These calculated values have been blurred a little, so none is exact

At the approximate HSE06 level, a nearest-neighbor pair of silicon on the carbon site and substitutional gallium on the silicon sublattice in 4H-SiC (P63mc) (remark: Ga_Si–Si_C can rearrange into a lower defect) shows a binding energy of the 0 complex of 0.65 eV.
According to approximate HSE06, the C_O-Ta_Hf complex in monoclinic HfO2 has an energy gain upon C_O(+3) + Ta_Hf(+1) → C_O–Ta_Hf(+4) of -0.11 eV.
At the approximate HSE06 level, the 1NN complex of N substituting for O with interstitial F in low quartz (SiO2) (remark: N_O–F_i can rearrange into a lower defect) shows a transition level for -1/-2 relative to the VBM of 4.87 eV.
At the approximate HSE06 level, the nearest-neighbour pair of substitutional Ga on the Si site and a single Au atom replacing Si in silicon shows a 0/-1 charge-state transition energy above the VBM of 0.95 eV.
According to approximate HSE06, a nearest-neighbor pair of interstitial H and F replacing an O atom in cubic Sc2O3 (Ia-3) has a fixed-charge binding energy (q = -2) of 0.29 eV.
At the approximate HSE06 level, vacancy-mediated S diffusion in HfSiO4 (I41/amd) (zircon-type, on O's site, paired with a vacancy of O, charge 0) (remark: At the highest saddle the closed shell isn't the lowest electronic state) shows a migration barrier (in all three dimensions) of 4.05 eV.
At the approximate DFT (r2SCAN) level, interstitial vanadium diffusion in θ-Al2O3 (doubly positive, unpaired electrons: 3) (remark: r2SCAN's barrier changed by +0.36 eV from the smaller supercell to the larger, so it may not be converged in the cell's size; By the program's test, r2SCAN's top is a crossing of two electronic states, and not a smooth saddle) shows a barrier to migration in the [0 1 0] direction of 1.12 eV.
According to approximate HSE06, a complex of the V_P defect and a single C atom replacing P at nearest-neighbour separation in ZB InP has a binding energy of the pair in charge state +2 of 0.86 eV.